Calculated results with some random noise added

Crystal & Space group & Case & Theory & Remark & Transition level below conduction band (+2/+1) [eV] \\
\hline
alpha-quartz SiO₂ & P3₂21, no. 154 & nearest-neighbor Al(Si)–Mg(Si) pair & approximate hybrid DFT (HSE06) & the host may rearrange around Al_Si–Mg_Si(+2); the host may rearrange around Al_Si–Mg_Si(+1) & 7.19 \\